compound; space group; system; method; remark; result
a-SiO2/a-HfO2 interface with Tc–Ba oxide interlayer (cation ratio 75:25); -; -; ML-r²SCAN; "a learned potential made the glass; this method failed a lab check; the HfO2 is largely crystalline"; threshold shift -0.649 V
BW4Zn (201); P4/nbm, No. 125; -; ML-r²SCAN; -; work function 4.69 eV
NdSbO4; C2/c; (010) surface, from the bulk band edges; ML-HSE06; 4f levels left out; ionization potential 8.34 eV
ordered Mg0.5Zn0.5Se0.5S0.5; R3m, No. 160; bromine on the sulfur site (BrS); ML-DD-RSH-CAM; further charges may be stable; transition level above valence band (0/-1) 3.86 eV
CeN8Sr4Th3; R-3m, No. 166; -; ML-r²SCAN; -; predicted band gap 1.19 eV
fcc Ag(110) on a rhombohedral ZnTiO3(0001) substrate; -; -; ML-r2SCAN+rVV10 with HSE06 band edges; this method failed a lab check; electron barrier 1.58 eV
TaMo4C; P213; -; ML-r²SCAN; -; shear modulus 104 GPa
Al2B2CaO7; R-3c, No. 167; vacancy-mediated calcium self-diffusion, ion charge: 2, path: the easiest; ML-HSE06 on a learned potential's paths; -; migration barrier 3.35 eV
Ti3CuSn2BO10; P4bm; O migration by the vacancy mechanism, charge: -2, path: the easiest; ML-r2SCAN+rVV10 on a learned potential's paths; -; migration barrier 0.71 eV
Ag2RuSc3; P4/mmm, No. 123; -; ML-r²SCAN; -; plasma frequency 4.73 eV
Na2O3Ti; Cmc21, No. 36; Ti_i migration, ion charge: 1, path: the easiest; ML-HSE06 on a learned potential's paths; -; migration barrier 1.21 eV
Sc3Tc (013); Immm, No. 71; -; ML-r²SCAN; -; work function 3.17 eV